Calculated results with some random noise added

With approximate HSE06, we obtain for the Ti_Hf–F_O center in polar orthorhombic hafnia (Pca2₁) a binding energy (F_O⁺¹ + Ti_Hf⁻² -> (F_O-Ti_Hf)⁻¹, energy released on pairing) of 0.83 eV.